Surrogate-model predictions for known or invented materials (not first-principles results):

Formula, Symmetry, Method, ε_2 at 633 nm
MgAu8, I4/mmm, ML-DFT-r2SCAN, 3
Ba2BiPtO6, Fm-3m, ML-DFT-r2SCAN, 2
Rh7Ga3, C2/m, ML-DFT-r2SCAN, 31
LaZn2WSi, Imm2, ML-DFT-r2SCAN, 19